# Machine-learning estimates (not simulated directly)

- bilayer NiI2O8: ML-r2SCAN+rVV10 (remark: this method failed a lab check) ideal work of separation 0.50 J m-2
- Ba2SrO3 in Immm: ML-HSE06 clamped-ion dielectric permittivity ε(∞) 3.6
- SrTi2As2O in P4/mmm, #123: ML-r²SCAN rigidity modulus 41 GPa
- amorphous 35.9Sc2O3·21.4La2O3·29.1SiO2·13.7Ta2O5: ML-r2SCAN+rVV10 (remark: a learned potential made the glass) formation energy per atom -3.5 eV atom⁻¹
- ML ZrSe2 in contact with Ir(111): ML-r2SCAN+rVV10 with HSE06 band edges (remark: this method failed a lab check) barrier height Φ_Bn 0.5 eV
- tetragonal Ta2Ni(211)/cubic Na2S(110) interface, fit 2: ML-r2SCAN+rVV10 with HSE06 band edges (remark: this method failed a lab check) barrier height Φ_Bn 0.3 eV
- amorphous 52.4SiO2·19B2O3·28.6MgO: ML-r²SCAN (remark: a learned potential made the glass) static relative permittivity ε_r 5.1
- Fe7Au9 (101) in I4/mmm, #139: ML-r²SCAN surface energy per unit area 1.4 J m-2